Compound, Symmetry, Case, Method, Remark, Result
ReC4O4Cl, P21/c, -, ML-r2SCAN+rVV10, -, electron effective mass m* 7.1 m_e
CsGaSbTeC9, P1, -, ML-DFT-r2SCAN, -, bulk modulus 54 GPa
Ca2GaGe3, Pmm2, -, ML-PBEsol+SOC, -, ρ(300 K) 48 uOhm cm
Rh2GeS5, R-3m, -, ML-DFT-r2SCAN, -, optical permittivity ε_opt 13.2
ordered Sc0.125Al0.875N, Cm, Zr substitutional on Sc, ML-DFT-HSE06, further charges may be stable, trap level Et − Ev (+/0) 4.52 eV
KBa7FeAs22, P-1, "interstitial H, in the growth that favours it most", ML-r2SCAN+rVV10 with HSE06 band edges, further charges may be stable, defect formation energy with EF halfway between the VBM and CBM 1.02 eV
ordered Mg0.5Zn0.5O, P-6m2, -, ML-DFT-r2SCAN, -, mean κ_lat at room temperature with no phonon–isotope scattering (r2SCAN phonon BTE) 38 W/(m·K)
Zn3Fe2Al4Te12, P1, -, ML-r2SCAN+rVV10, -, bulk modulus 33.9 GPa
"La3Ir/a-ZrO2 stack, with 4.5 interfacial O atoms per nm²", -, -, ML-DFT-r2SCAN, a learned potential made the glass; this method failed a lab check, effective work function (EWF) 3.48 eV
crystalline Ni3Ti/a-ZrO2 stack, -, -, ML-DFT-r2SCAN, a learned potential made the glass; this method failed a lab check, effective work function (EWF) 3.95 eV
Os3Rh/a-HfO2 stack, -, -, ML-DFT-r2SCAN, a learned potential made the glass, unrelaxed W_sep 2.02 J/m^2
amorphous SiO2/HfO2 with an oxide layer of 75% Ho and 25% V, -, -, ML-DFT-r2SCAN, a learned potential made the glass; this method failed a lab check; the HfO2 is largely crystalline, threshold voltage shift -0.262 V
Mg6GeO8, Fm-3m, -, ML-DFT-r2SCAN, -, electron effective mass m* 0.40 m_e
BaMg2P2, P-3m1, Rb substitutional on Ba, ML-DD-RSH-CAM, further charges may be stable, acceptor ionization energy (0/-) 0.12 eV
amorphous Hf0.91Ti0.05Ta0.04O2.02, -, -, ML-r2SCAN+rVV10, a learned potential made the glass, E-modulus 148 GPa
P3F, P-3, (0001) surface, ML-r2SCAN+rVV10, -, surface energy 0.12 J/m^2